Estimates for ideal, clean interfaces

InTe(111) on NiB(110) by ML-r2SCAN+rVV10 => ideal work of separation (W_sep) 1.68 J m-2
Ta2AlC(0001) on PbO(100) by ML-r2SCAN+rVV10 (remark: this method failed a lab check: work of separation) => ideal work of separation (W_sep) 1.28 J m-2
TiSe2(0001) on TmTl(111) by ML-r2SCAN+rVV10 => ideal work of separation (W_sep) 1.81 J m-2
Pnnm Pd2B(110) on Pnma ZrGe(001) by ML-r2SCAN+rVV10 => ideal work of separation (W_sep) 2.89 J m-2
Pm-3m CuAu3(111) on Pm-3m NdB6(111) by ML-r2SCAN+rVV10 => ideal work of separation (W_sep) 2.13 J m-2
Ba3V2O8(01-12) on AlP(110) by ML-r2SCAN+rVV10 => ideal work of separation (W_sep) 1.26 J m-2
Zr3AlN(001) on TiSb2(101) by ML-r2SCAN+rVV10 => ideal work of separation (W_sep) 2.33 J m-2
Ag(001)/Si3N4(10−10) (β-silicon nitride structure) by ML-r2SCAN+rVV10 (remark: this method failed its lab check) => separation work 0.87 J m-2